Surrogate-model predictions

## monoclinic HfO2, nearest-neighbor pair of a Cu atom at an interstitial site and Nb at a Hf site
ML-estimated HSE06 results
remark: shallow levels aren't counted
transition level above valence band (+1/0): 4.09 eV

## HfZrO4 (Pc), Be on Hf's site next to Se on O's site, an ordered alloy
surrogate HSE06 results
remark: shallow levels aren't counted
thermodynamic charge transition level (0/-2) from the valence band: 2.52 eV

## θ-Al2O3, complex of substitutional Se on the O sublattice and a V_Al vacancy
estimated HSE06 results
remark: shallow levels aren't counted
+2/+1 level relative to the VBM: 1.52 eV

## 4H-SiC, Co atom occupying a Si site paired with Mg replacing a Si atom
surrogate HSE06 results
remark: shallow levels aren't counted
transition level above valence band (-3/-4): 2.83 eV

## monoclinic ZrO2 (P21/c), Sr at a site normally held by Zr as a nearest neighbour of one As atom in place of a host O atom
surrogate HSE06 results
remark: shallow levels aren't counted
transition level above valence band (-1/-3): 3.08 eV

## alpha-quartz SiO2 (P3221), Cu interstitial next to interstitial F
ML-HSE06 results
remark: shallow levels aren't counted
ε(+1/0) above the valence band maximum: 2.53 eV

## hexagonal GaN, As_N-Y_Ga pair
ML-predicted HSE06 results
remark: shallow levels aren't counted
energy of the +2/+1 transition above the valence band top: 0.12 eV